Output of a DFT surrogate for materials that may not exist (not simulated directly).

Crystal & Symmetry & Theory & Remark & Result \\
\hline
interface between NbC and Cd$_{2}$SeTe(001) & - & ML-r2SCAN with HSE06 band edges & this method failed a lab check & electron Schottky barrier -0.1 eV \\
MgSO4 & I-4 & ML-DFT (r2SCAN) & - & effective hole mass 11 mₑ \\